Approximate values from a learned model for real and hypothetical materials.

- Ba3Ca2Ga16Cu2Pt6 [Immm]: ML-DFT-r2SCAN elastic constant (C66) 42.2 GPa
- Zr4Pt3In [P4/mmm]: ML-DFT-r2SCAN elastic constant (C66) 41.6 GPa
- MoRh2Cu [I4/mmm]: ML-DFT-r2SCAN elastic constant (C66) 170.0 GPa
- Sr2Y3Cu2 [C2/m]: ML-DFT-r2SCAN elastic constant (C66) 17.5 GPa
- Rh3ZnAl2 [P4/mmm]: ML-DFT-r2SCAN elastic constant (C66) 120.7 GPa
- LaTi3Sn [I4mm]: ML-DFT-r2SCAN elastic constant (C66) 48.6 GPa
- MnFe2Co4 [P4/mmm]: ML-DFT-r2SCAN elastic constant (C66) 110.1 GPa
- Cu4Si2Ag3Pt14Rh15 [P4/mmm]: ML-DFT-r2SCAN elastic constant (C66) 82.9 GPa